amorphous Zr50Sr50 oxide
functional: ML-r2SCAN+rVV10
remark: a learned potential made the glass
modulus of elasticity in tension: 82 GPa

film of tetragonal TiAl(101) on cubic TiPtSn(110)
functional: ML-r2SCAN+rVV10
remark: this method failed a lab check
W$_{sep}$: 3.25 J m⁻²